Estimated by a model fitted to DFT

With ML-predicted r2SCAN+rVV10, we obtain for Fm-3m HfN(100) on I4/mmm Pr2O2Te(101) (remark: this method failed a lab check: work of separation) a work of separation of 0.92 J/m².
With ML-predicted r2SCAN+rVV10, we obtain for PtTe(0001) on a K2PdCl4(201) substrate (remark: this method failed a lab check: work of separation) a work of separation of 0.22 J/m².
With ML-predicted r2SCAN+rVV10, we obtain for Immm V3B4(110) on R-3m Sr2NI(11-20) (remark: this method failed a lab check: work of separation) a work of separation of 1.55 J/m².
Calculations on MgAl2C2(10-11) on a Bi2GeO5(110) substrate with ML-predicted r2SCAN+rVV10 yield a work of separation of 1.48 J/m².
With ML-predicted r2SCAN+rVV10, we obtain for ZrPtGe(001) on a NiGe(101) substrate a work of separation of 3.01 J/m².
Calculations on I4/mcm Mo5Si3(110) on Pnnm CrB4(001) with ML-predicted r2SCAN+rVV10 yield a work of separation of 4.18 J/m².
Calculations on F-43m ZnSe(110) on Pnma Ca3SiO(100) with ML-predicted r2SCAN+rVV10 yield a work of separation of 1.07 J/m².
With ML-predicted r2SCAN+rVV10, we obtain for Cmc21 Sr2Nb2O7(010) on Pnma LaInO3(100) a work of separation of 1.26 J/m².
With ML-predicted r2SCAN+rVV10, we obtain for HfRu(100) on a cubic C(110) substrate (remark: this method failed a lab check: work of separation) a work of separation of 5.43 J/m².
Calculations on Y2BiO2(101) on a Zn2PN3(100) substrate with ML-predicted r2SCAN+rVV10 (remark: this method failed a lab check: work of separation) yield a work of separation of 1.51 J/m².
Calculations on CoPt(100) on a Gd3NbO7(100) substrate with ML-predicted r2SCAN+rVV10 (remark: this method failed a lab check: work of separation) yield a work of separation of 1.8 J/m².
With ML-predicted r2SCAN+rVV10, we obtain for hexagonal Co(10-10) on a LaSb(100) substrate a work of separation of 2.28 J/m².